amorphous Si52Sn48 oxynitride with 59% N by ML-DFT-r2SCAN (remark: a learned potential made the glass) -> dielectric constant κ (static) 15.3